A fitted model's guesses (not simulated directly):

ML-HSE06 + SOC gives the CdSe$_{1-x}$Te$_{x}$ (x = 0.6875)/Cd$_{x}$Mg$_{1-x}$Te (x = 0.625) heterojunction, pseudomorphic on InP(001) (remark: this method failed a lab check) an electron barrier from the first layer into the second of 0.53 eV.
ML-HSE06 + SOC gives In0.8125Ga0.1875As/In0.4375Ga0.5625Sb on AlAs0.125Sb0.875(001) (remark: this method failed a lab check) an electron barrier from the first layer into the second of 0.79 eV.
ML-HSE06 + SOC gives the GaAs$_{1-x}$Sb$_{x}$ (x = 0.3125)/In$_{0.6875}$Al$_{0.1875}$Ga$_{0.125}$P heterojunction, pseudomorphic on GaAs(110) (remark: this method failed a lab check) an electron barrier from the first layer into the second of 0.10 eV.
ML-HSE06 + SOC predicts that Si0.96875Ge0.03125/Si0.1875Ge0.8125 on Si0.25Ge0.75(001) (remark: this method failed a lab check) has an electron barrier from the first layer into the second of 0.72 eV.
ML-HSE06 + SOC predicts that the ZnSe$_{1-x}$Te$_{x}$ (x = 0.25)/In$_{0.1875}$Al$_{0.5625}$Ga$_{0.25}$As$_{0.5625}$Sb$_{0.4375}$ heterojunction, pseudomorphic on AlP(001) (remark: this method failed a lab check) has an electron barrier from the first layer into the second of -0.18 eV.
ML-HSE06 + SOC gives the Al$_{x}$Ga$_{1-x}$As (x = 0.125)/GaAs$_{1-x}$Sb$_{x}$ (x = 0.1875) heterojunction, pseudomorphic on GaAs(001) (remark: this method failed a lab check) an electron barrier from the first layer into the second of -0.08 eV.
ML-HSE06 + SOC predicts that the Al$_{0.125}$Ga$_{0.875}$As$_{0.9375}$P$_{0.0625}$/Ge heterojunction, pseudomorphic on ZnSe$_{0.9375}$Te$_{0.0625}$(110) (remark: this method failed a lab check) has an electron barrier from the first layer into the second of -0.08 eV.
ML-HSE06 + SOC gives AlAs/ZnTe on InP(001) (remark: this method failed a lab check) an electron barrier from the first layer into the second of 0.70 eV.
ML-HSE06 + SOC predicts that Si0.71875Ge0.28125/Si0.9375Sn0.0625 on Si0.71875Ge0.28125(110) (remark: this method failed a lab check) has an electron barrier from the first layer into the second of -0.12 eV.
ML-HSE06 + SOC predicts that the CdTe/Hg$_{x}$Cd$_{1-x}$Te (x = 0.0625) heterojunction, pseudomorphic on MgTe(001) (remark: this method failed a lab check) has an electron barrier from the first layer into the second of -0.09 eV.
ML-HSE06 + SOC gives the Al$_{x}$Ga$_{1-x}$Sb (x = 0.25)/In$_{x}$Ga$_{1-x}$As (x = 0.875) heterojunction, pseudomorphic on InP(001) (remark: this method failed a lab check) an electron barrier from the first layer into the second of -1.08 eV.
ML-HSE06 + SOC gives AlP/In0.4375Ga0.5625As on MgS0.875Se0.125(001) (remark: this method failed a lab check) an electron barrier from the first layer into the second of -0.06 eV.
ML-HSE06 + SOC predicts that CdS/Hg0.25Mg0.75S0.9375Te0.0625 on InP(001) (remark: this method failed a lab check) has an electron barrier from the first layer into the second of 0.42 eV.
ML-HSE06 + SOC gives ZnS0.375Te0.625/Hg0.125Mg0.875S0.625Te0.375 on InP(001) (remark: this method failed a lab check) an electron barrier from the first layer into the second of -0.21 eV.
ML-HSE06 + SOC predicts that the In$_{0.625}$Al$_{0.0625}$Ga$_{0.3125}$As/Ge heterojunction, pseudomorphic on InP(001) (remark: this method failed a lab check) has an electron barrier from the first layer into the second of 0.13 eV.
ML-HSE06 + SOC gives the In$_{0.4375}$Ga$_{0.5625}$As$_{0.75}$P$_{0.25}$/Ge heterojunction, pseudomorphic on Ge(110) (remark: this method failed a lab check) an electron barrier from the first layer into the second of 0.10 eV.
ML-HSE06 + SOC predicts that the In$_{0.25}$Ga$_{0.75}$As$_{0.3125}$P$_{0.6875}$/Al$_{x}$Ga$_{1-x}$As (x = 0.875) heterojunction, pseudomorphic on AlP(001) (remark: this method failed a lab check) has an electron barrier from the first layer into the second of -0.36 eV.
ML-HSE06 + SOC gives In0.25Al0.5625Ga0.1875As/GaAs on GaAs(001) (remark: this method failed a lab check) an electron barrier from the first layer into the second of -0.25 eV.
ML-HSE06 + SOC predicts that GaN/In0.0625Al0.6875Ga0.25N on Al0.75Ga0.25N(0001) (remark: this method failed a lab check) has an electron barrier from the first layer into the second of 0.59 eV.
ML-HSE06 + SOC predicts that the Al$_{x}$Ga$_{1-x}$Sb (x = 0.125)/In$_{0.8125}$Al$_{0.1875}$As$_{0.75}$Sb$_{0.25}$ heterojunction, pseudomorphic on InAs$_{0.6875}$P$_{0.3125}$(001) (remark: this method failed a lab check) has an electron barrier from the first layer into the second of -0.76 eV.
ML-HSE06 + SOC gives In0.0625Ga0.9375As0.75P0.25/Al0.3125Ga0.6875As0.8125Sb0.1875 on InP(001) (remark: this method failed a lab check) an electron barrier from the first layer into the second of 0.24 eV.
ML-HSE06 + SOC predicts that Si0.875Sn0.125/Zn0.25Cd0.3125Mg0.4375Se on GaAs0.75P0.25(110) (remark: this method failed a lab check) has an electron barrier from the first layer into the second of 0.22 eV.
ML-HSE06 + SOC predicts that the In$_{x}$Al$_{1-x}$N (x = 0.125)/Al$_{x}$Ga$_{1-x}$N (x = 0.125) heterojunction, pseudomorphic on Al$_{0.5625}$Ga$_{0.4375}$N(0001) (remark: this method failed a lab check) has an electron barrier from the first layer into the second of -0.46 eV.
ML-HSE06 + SOC predicts that the In$_{0.375}$Ga$_{0.625}$As$_{0.4375}$Sb$_{0.5625}$/Hg$_{x}$Cd$_{1-x}$Se (x = 0.125) heterojunction, pseudomorphic on GaSb(001) (remark: this method failed a lab check) has an electron barrier from the first layer into the second of -0.25 eV.